Calculated results with some random noise added

Task: estimate the approximate HSE06 result for Ga vacancy in zinc-blende GaP in F-43m (remark: v_Ga can rearrange into a lower defect).
Answer: transition level below conduction band (-1/-2) 1.43 eV

Q: What does approximate HSE06 give for the Sn_{Si}–Li_{i} pair in quartz (silica) in P3_221, no. 154 (remark: the host may rearrange around Sn_Si–Li_i(-1))?
A: The transition level below conduction band (0/-1) is 2.9 eV.